# Properties predicted by machine learning for possibly hypothetical materials

[ML-r²SCAN with hybrid band edges] 1L MoTe2 with a SiN0.52O1.22 overlayer (remark: a learned potential made the glass; this method failed a lab check): conduction band lineup (Si1O1.22N0.52 measured from MoTe2) = 2.07 eV
[ML-r²SCAN with hybrid band edges] SiGe with a Ta0.9Sc0.1O2.4 overlayer (remark: a learned potential made the glass; this method failed a lab check): conduction band lineup (Ta0.9Sc0.1O2.4 measured from SiGe) = 1.04 eV
[ML-r²SCAN with hybrid band edges] GaN with a Ti0.7Al0.3O1.35N0.34 overlayer (remark: a learned potential made the glass; this method failed a lab check): conduction band lineup (Ti0.7Al0.3O1.35N0.34 measured from GaN) = 0.53 eV
[ML-r²SCAN with hybrid band edges] Ga2AsP with a Be0.9Hf0.1O1.1 overlayer (remark: a learned potential made the glass; this method failed a lab check): conduction band lineup (Be0.9Hf0.1O1.1 measured from Ga2AsP) = 2.72 eV